Estimates for ideal, clean interfaces

formula, method, remark, interfacial work of separation [J/m^2]
Pm-3m Sc3InN(110) on F-43m ZnTe(110), ML-estimated r2SCAN+rVV10, this method failed a lab check: work of separation, 1.81